# A fitted model's guesses (not calculations)

crystal  space group  system  functional  remark  result
a-Ge0.7Si0.3O2/GaN  -  -  ML-r2SCAN with hybrid band edges  a learned potential made the glass; this method failed a lab check  electron barrier 1.60 eV
ScMoN2  R-3m  (10-14) surface  ML-r2SCAN  -  surface energy 1.16 J/m2
K2Pb3I8  C2/m  -  ML-r2SCAN+rVV10  -  hole mass 2.57 m_e
Pm-3m LaSn3(110)/P-4m2 AlInAs2(112) [zincblende (110)] contact, coincidence cell 2  -  -  ML-r2SCAN+rVV10 with HSE06 band edges  this method failed a lab check  electron barrier 0.66 eV
KPbCl3  Pnma  (100) surface  ML-r2SCAN+rVV10  -  ionization energy 6.76 eV
PtCaO3  I41/a  -  ML-r2SCAN, quasi-harmonic to first order  -  mean linear thermal expansion at 300 K by r2SCAN 7.2 10⁻⁶/K
OsMn3V4  Pmmm  -  ML-r2SCAN  -  plasma frequency 4.25 eV
junction between CdSeTe (93.75% Te) and Hg0.5Mg0.5S0.125Se0.125Te0.75 (substrate: CdTe(001))  -  -  ML-HSE06 + spin-orbit coupling  this method failed a lab check  electron barrier from the first layer into the second -0.27 eV
ZnCr2S4 (zinc thiochromite)  Fd-3m  temp. 300 K  ML-r2SCAN  -  isotopically pure lattice thermal conductivity 23.2 W/(m K)
Zn4RhCa(110)  F-43m  -  ML-RPBE  -  adsorption energy of H by RPBE -0.42 eV
Mo4MgZr3(110)  P4/mmm  -  ML-RPBE  -  adsorption energy of H by RPBE -0.92 eV
InTl2KF6  I4/m  -  ML-r2SCAN  -  mean electron mass 0.66 m_e
Be2SnGeAs4  I-4  Al on Ge's site  ML-r2SCAN with HSE06 band edges  further charges may be stable  transition level above valence band (0/-1) 0.02 eV
Cd0.3125Mg0.6875S/In0.125Al0.3125Ga0.5625As0.8125P0.1875 on In0.5Al0.5As(001)  -  -  ML-HSE06 + spin-orbit coupling  this method failed a lab check  hole barrier from the first layer into the second -1.87 eV
junction between β-(In0.125Ga0.875)2O3 and β-Y2O3 (substrate: β-Al0.5Ga1.5O3(010))  -  -  an ML model of a dielectric-dependent hybrid + spin-orbit coupling  this method failed a lab check  electron barrier from the first layer into the second 2.12 eV
C7H7TeO  Pca21  -  ML-r2SCAN+rVV10  -  mean electron mass 3.5 m_e
NaCl·H2O  Cmcm  -  ML-r2SCAN  -  mean electron mass 0.44 m_e
Ir2Cd5O10  C2221  -  ML-HSE06  -  electronic permittivity 7.24
P-6m2 TaN(10-10)/P4/nmm BaHI(001) contact  -  -  ML-r2SCAN+rVV10 with HSE06 band edges  this method failed a lab check  electron barrier 2.92 eV
Ta2Gd2Ca3O11  Pmc21  -  ML-r2SCAN  -  mean linear thermal expansion at 300 K 9.3 ppm/K
I-42d MgGeAs2(001) on P3121 GeO2(10-11)  -  -  ML-r2SCAN+rVV10 with HSE06 band edges  -  valence offset (film less substrate) 3.91 eV
P-3m1 Sb2Te(0001)/Cmcm BaZnOS(110)  -  -  ML-r2SCAN+rVV10  this method failed a lab check  work of separation 0.55 J/m²
Zr3NaN4(201)  C2/m  -  ML-r2SCAN  -  work function 2.23 eV
Al5Li(11-21)  P6/mmm  -  ML-r2SCAN+rVV10  -  work function 4.07 eV
amorphous Si58Y17Al16Ti9 oxide  -  -  ML-r2SCAN+rVV10  a learned potential made the glass  Young's modulus 81 GPa
VBe4NaO7  P63mc  temp. 300 K  ML-r2SCAN  -  isotopically pure lattice thermal conductivity 12.1 W/(m K)
MgSrBaSe3(301)  Pnma  -  ML-r2SCAN+rVV10  -  ionization energy 4.67 eV
NbLiS3  C2/m  -  ML-r2SCAN  -  electronic permittivity by r2SCAN 9.6
1L-MoSe2/ZrSiSe interface  -  -  ML-r2SCAN+rVV10 with HSE06 band edges  this method failed a lab check  electron barrier 1.19 eV
VWMn2Zn2AlTe  P-4m2  neutral Zn vacancy, Zn-rich  ML-r2SCAN  -  defect formation energy 0.86 eV
Sb(0001) coating on Zr-terminated SrZrO3(101)  -  -  ML-r2SCAN+rVV10 with HSE06 band edges  -  electron barrier 2.84 eV
CdAl2MgS2O3(01-12)  R3  from the bulk band edges  ML-HSE06  -  ionization energy 6.97 eV